All values below are estimates from a machine-learned model of what the named method would give, not calculations or measurements. Some random noise has been added.

The pair binding strength (energy by which the neutral pair lies below its separate neutral constituents) for Sb occupying one S site immediately neighbouring the Ta interstitial in zinc-blende ZnS, according to estimated HSE06, is 3.9 eV.
Estimated binding energy for a pair of adjacent defects in rutile SnO2 comprising Ag substituting for Sn and the P_O substitutional defect (remark: all defects neutral) (estimated HSE06): about 3.0 eV.
The estimated HSE06 result for the binding energy (energy released when two neutral defects form a neutral pair) of one As atom in place of a host Zr atom adjacent to the Mo_i defect in ZrO2 is 2.6 eV.
Next is interstitial Au and the Bi-on-O substitution on neighbouring sites in wurtzite ZnO, where estimated HSE06 puts the neutral binding energy (referenced to the two isolated neutral defects, positive if pairing is favoured) at about 0.82 eV.
As for a defect pair in SiC (F-43m) with substitutional Y on the Si site next to the H_C substitutional defect, the defect binding energy (pair and separate parts all uncharged, positive means bound) with estimated HSE06 comes out at 2.5 eV.
The table lists the estimated HSE06 pair binding energy (neutral charge states, negative if unbound) for the first-neighbour pair formed by Au occupying one La site and the Cr_i defect in hexagonal La2O3 as 6.0 eV.
The estimated HSE06 prediction for the defect binding energy (pair and separate parts all uncharged, positive means bound) of the 1NN complex of Co at a site normally held by Ge with the Ru_i defect in quartz-type GeO2 is 5.23 eV.
If you need the complex binding energy (sum of the two neutral formation energies minus that of the neutral pair) for the nearest-neighbour pair of the B interstitial and Te occupying one O site in Al2O3 (C2/m), estimated HSE06 gives about -0.6 eV.
Method: estimated HSE06; property: pair binding energy; structure: the Sr_Y substitutional defect next to Ag at an interstitial site in bixbyite Y2O3 (remark: all defects neutral); value: about 5.3 eV.
With the estimated HSE06 functional, the defect-pair binding energy (all species neutral, positive for attraction) for a defect pair in 3C-SiC with As on the Si sublattice next to one Sn atom in place of a host Si atom works out to about 0.8 eV.
